Machine-learning estimates, not calculations

Task: estimate the ML-estimated HSE06 hybrid DFT result for a cadmium–strontium defect pair (Cd_{Hf}–Sr_{Hf}) in baddeleyite-type hafnium oxide.
Answer: binding energy (positive if they attract) (Cd_Hf(-2) + Sr_Hf(-2) → Cd_Hf–Sr_Hf(-4)) -0.66 eV

Task: estimate the ML-estimated HSE06 hybrid DFT result for Sb on Ge's site next to interstitial N in diamond-cubic Ge [Fd-3m].
Answer: binding energy (positive if they attract) (between neutral defects) 0.77 eV